To the reader: each result here is what a machine-learned model estimates the named functional would give, not a calculation or measurement. Some random noise has been added.

Based on estimated HSE06, the neutral binding energy (referenced to the two isolated neutral defects, positive if pairing is favoured) for the 1NN complex of an adsorbed Co atom with one Br atom in place of a host S atom in monolayer MoS2 is estimated at 1.19 eV.
Estimated HSE06 predicts the total vacancy-dopant binding energy for a single P3SiV defect in germanium (remark: all defects neutral) to be 3.9 eV.
Estimated r2SCAN | an interstitial Pt atom sitting between the Nb film and the SiGe(110) surface (remark: an idealized interface) | minimum segregation energy (interface minus semiconductor interior, at the most favourable site) | -3.0 eV
For the pair dissociation energy (energy needed to split the neutral pair into isolated neutral defects) for an extra Ru atom between lattice sites as a nearest neighbour of the Ga_Ge substitutional defect in germanium, the estimated HSE06 value is 1.4 eV.
According to estimated r2SCAN+rVV10, the work of separation (relaxed, with the impurity staying on whichever surface gives the lower energy) for Cd(0001)/B-ended aluminium diboride-type ZrB2(0001) with a sheet density of 8.7e14 H atoms per cm² between film and substrate (remark: this method has passed no lab check, and failed one on pairs that react) equals 0.97 J/m².
According to estimated r2SCAN, the interfacial dopant segregation energy for an interstitial Al atom placed at the amorphous Al2Mg2O5-on-Si(001) interface (remark: an idealized interface; a learned potential made the glass) equals -2.4 eV.
The entry for a pair of adjacent defects in monolayer MoTe2 comprising Au at a site normally held by Te and an extra C atom on the monolayer records the estimated HSE06 binding energy (neutral pair relative to its separate neutral parts, positive if bound) as 1.35 eV.
The estimated r2SCAN+rVV10 functional places the work of separation (relaxed, with the impurity staying on whichever surface gives the lower energy) for the TiN(001)/HfO2(111) (baddeleyite structure) interface after the addition of O at 10.3 atoms per nm² (remark: this method failed a lab check: a work of adhesion's change between two substrates) at 1.4 J/m2.
With exchange and correlation described by estimated HSE06, the pairwise binding energy for a complex of the Ag interstitial and Sb on the Ge sublattice at nearest-neighbour separation in SiGe (remark: all defects neutral) is -0.2 eV.
Here the vacancy-dopant cluster binding energy (amount by which the neutral cluster lies below all its isolated neutral parts) for the Sn3AlV cluster in silicon is given by estimated HSE06 as 3.9 eV.
Entry for one Zn atom in place of a host Ge atom as a nearest neighbour of a substitutional Br atom in Ge (remark: all defects neutral): estimated HSE06 defect-defect binding energy = 2.0 eV.
With estimated r2SCAN, the interfacial segregation energy (energy at the preferred interface site, taking the semiconductor interior as zero) for a single Zr interstitial at the interface between HfRu and Si(001) (remark: an idealized interface) is -2.00 eV.
Next is the first-neighbour pair formed by interstitial B and the As_Si substitutional defect in SiGe, ordered as zinc blende (the real alloy is random), where estimated HSE06 puts the defect binding energy (pair and separate parts all uncharged, positive means bound) at 0.77 eV.
In estimated HSE06, the pair binding energy (energy of the isolated neutral defects minus that of the neutral pair) associated with SiGe, ordered as zinc blende (the real alloy is random) containing one O atom in place of a host Ge atom and interstitial Sc as nearest neighbours is about 2.2 eV.
Applied to interstitial Hf where Y2Au meets SiGe(001) (remark: an idealized interface), estimated r2SCAN gives the dopant segregation energy (best interface site relative to the semiconductor interior, negative if the interface is preferred) as about -2.62 eV.
With the estimated HSE06 functional, the pair dissociation energy (energy needed to split the neutral pair into isolated neutral defects) for the 1NN complex of one Sn atom in place of a host Ge atom with one S atom in an interstitial position in SiGe, ordered as zinc blende (the real alloy is random) works out to 0.3 eV.
Estimated HSE06 puts the pair binding strength (energy by which the neutral pair lies below its separate neutral constituents) for an extra Mn atom on the monolayer as a nearest neighbour of Ba on the Mo sublattice in monolayer MoS2 at about 2.7 eV.
At the estimated HSE06 level, the defect-pair binding energy (all species neutral, positive for attraction) for a defect pair in Si (Fd-3m) with the Li_Si substitutional defect next to substitutional C on the Si site is 1.5 eV.
